C2/m CuAl(10-1) on R-3c AlF3(0001)
functional: ML-r2SCAN+rVV10 with HSE06 band edges
remark: this method failed a lab check
Schottky barrier Φ_n: 3.14 eV

Ag2BaGeSe4 [#23], Na replacing Ba
functional: ML-HSE06 hybrid DFT
remark: further charges may be stable
(0/−) CTL above the VBM: 0.02 eV